Q: What does ML-r²SCAN give for the Mg5Ga2/Si(111) interface?
A: The interface energy is 0.6 J/m².

Task: estimate the ML-r²SCAN result for O4 Ru1 Sr1 [P21/c, No. 14].
Answer: shear modulus 21 GPa

Task: estimate the ML-r2SCAN+rVV10 with HSE06 band edges result for Ba3Nb2O8(0001) on top of SrS(100).
Answer: valence offset (film less substrate) -2.3 eV

Task: estimate the ML-r²SCAN result for a neutral vacancy on the Sc sublattice in Mg1 N4 Sc2 Si1 [P21/m, No. 11] (Sc-rich limit).
Answer: formation energy 9.6 eV

Q: What does ML-r²SCAN give for Ag1 Fe2 Rh8 [C2/m, No. 12]?
A: The plasma frequency is 3.1 eV.

Task: estimate the ML-r2SCAN+rVV10 with HSE06 band edges result for TiO2(101) (I41/amd) on top of RbErO2(0001) (remark: 4f levels left out).
Answer: valence offset (film less substrate) -2.7 eV

Q: What does ML-GGA-PBEsol give for In2 Ir2 La5 [Cmce, No. 64]?
A: The phonon-limited resistivity at 300 K is 188 μΩ cm.

Task: estimate the ML-r2SCAN+rVV10 with HSE06 band edges result for 1L-antimonene/Re(0001) (remark: this method failed a lab check).
Answer: electron barrier 0.8 eV